Estimates from a network trained on simulations for possibly hypothetical materials (not simulated directly).

With ML-r2SCAN+rVV10, we obtain for cubic BeS (110) covered by rhombohedral CaMgC<sub>2</sub>O<sub>6</sub> (10-11) (remark: this method failed a lab check) an interface separation energy of 0.65 J/m2.

Calculations on β-YSF (0001) covered by defect chalcopyrite ZnAl<sub>2</sub>Se<sub>4</sub> (001) with ML-r2SCAN+rVV10 (remark: this method failed a lab check) yield an interface separation energy of 0.97 J/m2.

Calculations on P6/mmm LaCu2(0001) on R-3m Bi2Te3(0001), fit 2 with ML-r2SCAN+rVV10 (remark: this method failed a lab check) yield an interface separation energy of 1.62 J/m2.

Calculations on orthorhombic PbBr<sub>2</sub> (001) covered by hexagonal Tm (0001) with ML-r2SCAN+rVV10 (remark: this method failed a lab check) yield an interface separation energy of 1.75 J/m2.